Neural-network predictions

When the (0001) hexagonal Cd8Cs3Rb6Rh2 surface (P6_3/mmc) is calculated with ML-r²SCAN+rVV10, the surface energy is 0.2 J/m2.
When the oxygen vacancy (V_O) in rhombohedral B3InO9Sr3 (R-3) is calculated with ML-HSE06 hybrid DFT (remark: further charges may be stable), the transition level above valence band (+1/0) is 3.3 eV.
When amorphous Zr76Ta13Al11 oxide is calculated with ML-r2SCAN meta-GGA (remark: a learned potential made the glass), the static dielectric constant is 22.
When a NbPd3/O-terminated diamond (001) Schottky junction is calculated with ML-r2SCAN meta-GGA, the interface energy is -1.6 J/m².
We ran ML-r2SCAN meta-GGA on a film of crystalline Cr3MoC4 on amorphous HfO2, with 2 interfacial O atoms per nm² (remark: a learned potential made the glass; this method failed a lab check) and found that its effective work function is 4.3 eV.
When AlP0.0625Sb0.9375/AlSb on GaSb(001) is calculated with ML-HSE06+SOC (remark: this method failed a lab check), the electron barrier from the first layer into the second is 0.0 eV.
We ran ML-r2SCAN meta-GGA on amorphous Ti39Si38Al19Ta4 oxide (remark: a learned potential made the glass) and found that its predicted gap with tail states is 3.1 eV.
When a-(Ta2O5)0.351(HfO2)0.514(SiO2)0.135 is calculated with ML-r²SCAN+rVV10 (remark: a learned potential made the glass), the Young's modulus is 103 GPa.